Surrogate-model predictions

estimated r2SCAN+rVV10 run on Pm-3m ScAl3(100) on P-6m2 MoC(10-10) finished: work of separation per unit area = 4.36 J/m²
estimated r2SCAN+rVV10 run on Pb2O3(10-2) on top of ZnF2(101) finished: work of separation per unit area = 0.66 J/m²
estimated r2SCAN+rVV10 run on ScVO4(101) on top of TlInTe2(110) finished: work of separation per unit area = 0.56 J/m²
estimated r2SCAN+rVV10 run on TaAs(101) on top of LaSn3(111) finished: work of separation per unit area = 1.96 J/m²
estimated r2SCAN+rVV10 run on InTe(110) on top of CuPN2(101) (remark: this method failed a lab check: work of separation) finished: work of separation per unit area = 1.44 J/m²
estimated r2SCAN+rVV10 run on Pd2Ge(11-21) on top of Cr2AlC(0001) finished: work of separation per unit area = 4.05 J/m²
estimated r2SCAN+rVV10 run on Pb(001) deposited on rock salt-type TaN(001) (remark: this method has passed no lab check, and failed one on pairs that react) finished: interface separation energy = 1.02 J/m²
estimated r2SCAN+rVV10 run on Ni3Ge(100) on top of Nb5Si3(100) finished: work of separation per unit area = 5.27 J/m²
estimated r2SCAN+rVV10 run on ZrGe2(021) on top of Co2Si(101) finished: work of separation per unit area = 3.4 J/m²
estimated r2SCAN+rVV10 run on TaN(11-20) (P-6m2) on top of Al(110) finished: work of separation per unit area = 3.48 J/m²
estimated r2SCAN+rVV10 run on AgGaTe2(101) on top of Bi2GeTe4(0001) finished: work of separation per unit area = 0.22 J/m²
estimated r2SCAN+rVV10 run on Cr2AlC(0001) on top of MoP(10-11) finished: work of separation per unit area = 4.88 J/m²
estimated r2SCAN+rVV10 run on PtCoO2(11-20) on top of Fe(110) finished: work of separation per unit area = 3.23 J/m²
estimated r2SCAN+rVV10 run on Im-3m Li(100) on Pm-3m ScRh3(100) finished: work of separation per unit area = 3.04 J/m²
estimated r2SCAN+rVV10 run on Ta(110) deposited on CeO2(111) (remark: this method failed a lab check: a work of adhesion's change between two substrates) finished: interface separation energy = 3.17 J/m²
estimated r2SCAN+rVV10 run on Pm-3n Mo3Si(111) on Fm-3m K2S(111) (remark: this method failed a lab check: work of separation) finished: work of separation per unit area = 0.95 J/m²
estimated r2SCAN+rVV10 run on AgMg(110) deposited on α-cristobalite-type SiO2(101) (remark: this method failed a lab check: a work of adhesion's change between two substrates) finished: interface separation energy = 0.28 J/m²
estimated r2SCAN+rVV10 run on Ta5Si3(110) on top of Nb2Se3(10-1) finished: work of separation per unit area = 1.98 J/m²
estimated r2SCAN+rVV10 run on Cu(110) on top of TaSi2(10-11) finished: work of separation per unit area = 3.36 J/m²
estimated r2SCAN+rVV10 run on CoSn2(101) on top of AuI(001) (remark: this method failed a lab check: work of separation) finished: work of separation per unit area = 0.28 J/m²
estimated r2SCAN+rVV10 run on P63/mmc Tc(10-10) on P63/mmc Pr(0001) finished: work of separation per unit area = 3.46 J/m²
estimated r2SCAN+rVV10 run on PdCoO2(0001) on top of Cu3Au(111) finished: work of separation per unit area = 3.83 J/m²
estimated r2SCAN+rVV10 run on P42/mnm IrO2(100) on Cmc21 Bi2GeO5(100) (remark: this method failed a lab check: work of separation) finished: work of separation per unit area = 2.69 J/m²
estimated r2SCAN+rVV10 run on Sb(0001) on top of MgTiO3(0001) (remark: this method failed a lab check: work of separation) finished: work of separation per unit area = 0.36 J/m²
estimated r2SCAN+rVV10 run on V2GaC(10-10) on top of AgCoO2(10-10) (remark: this method failed a lab check: work of separation) finished: work of separation per unit area = 2.51 J/m²
estimated r2SCAN+rVV10 run on Pt(111) deposited on B-terminated MgB2(0001) (remark: this method has passed no lab check, and failed one on pairs that react) finished: interface separation energy = 4.28 J/m²
estimated r2SCAN+rVV10 run on Na(110) on top of Ti8Se3(001) finished: work of separation per unit area = 0.97 J/m²
estimated r2SCAN+rVV10 run on Cd(0001) deposited on NiSi2(110) (remark: this method has passed no lab check, and failed one on pairs that react) finished: interface separation energy = 1.26 J/m²
estimated r2SCAN+rVV10 run on TaN(10-10) (P-6m2) on top of InGaO3(11-20) (remark: this method failed a lab check: work of separation) finished: work of separation per unit area = 1.18 J/m²
estimated r2SCAN+rVV10 run on YZn(110) on top of Al(111) finished: work of separation per unit area = 2.24 J/m²
estimated r2SCAN+rVV10 run on Rb2CaH4(001) on top of cubic CdSe(100) finished: work of separation per unit area = 0.56 J/m²
estimated r2SCAN+rVV10 run on SrMg(100) on top of TaP(001) finished: work of separation per unit area = 2.85 J/m²